Estimated by a model fitted to DFT

ML-HSE predicts that a vacancy of O next to interstitial Be in alpha-Al2O3 [R-3c] (remark: shallow levels aren't counted) has a (+/0) CTL above the VBM of 6.19 eV.